These calculated values have been blurred a little, so none is exact

Task: estimate the approximate HSE06 result for the 1NN complex of a single F interstitial with a single Be atom replacing Si in 4H-SiC (remark: Be_Si–F_i can rearrange into a lower defect).
Answer: location of ε(-1/-3) above the valence band edge 2.51 eV

Task: estimate the approximate HSE06 result for interstitial Cu and a single S atom replacing O on neighbouring sites in baddeleyite-type HfO2 (remark: a level of S_O–Cu_i may be missing).
Answer: +2/+1 charge-state transition energy above the VBM 1.94 eV

Q: What does approximate HSE06 give for the Al_Si-Sn_Si pair in diamond cubic Si (remark: Al_Si–Sn_Si(+1) may not be converged; Al_Si–Sn_Si(0) may not be converged; at or just beyond a band edge in HSE06)?
A: The energy of the +1/0 transition above the valence band top is -0.01 eV.

Q: What does approximate HSE06 give for a Cu_i interstitial beside Zr at a Si site in α-quartz SiO2 (remark: the host may rearrange around Zr_Si–Cu_i(-1))?
A: The +1/-1 thermodynamic level (from VBM) is 5.55 eV.

Q: What does approximate HSE06 give for Ga on Hf's site next to Ga on Hf's site in HfZrO4 (Pc) (an ordered alloy) (remark: the host may rearrange around Ga_Hf–Ga_Hf(0))?
A: The ε(0/-2) referenced to the valence band edge is 1.74 eV.

Task: estimate the approximate HSE06 result for the O vacancy beside substitutional N on the O sublattice in rhombohedral LaAlO3.
Answer: +1/0 ionization level above the VBM 3.59 eV

Task: estimate the approximate HSE06 result for the 1NN complex of the H interstitial with P on the Si sublattice in beta-Si3N4 (P63/m).
Answer: ε(0/-2) above the valence band maximum 4.66 eV

Q: What does approximate HSE06 give for B on C's site next to S on C's site in C (Fd-3m)?
A: The +1/0 ionization level above the VBM is 4.08 eV.

Task: estimate the approximate HSE06 result for Si on Al's site next to a vacancy of O in θ-Al2O3.
Answer: (0/-1) level measured from the valence band maximum 6.4 eV

Task: estimate the approximate HSE06 result for Si at a site normally held by B immediately neighbouring the Mg_B substitutional defect in cubic BN.
Answer: +1/0 thermodynamic level (from VBM) -0.15 eV

Q: What does approximate HSE06 give for the Hf vacancy beside F on the O site in hafnon (HfSiO4)?
A: The -1/-3 charge-state transition energy above the VBM is 1.56 eV.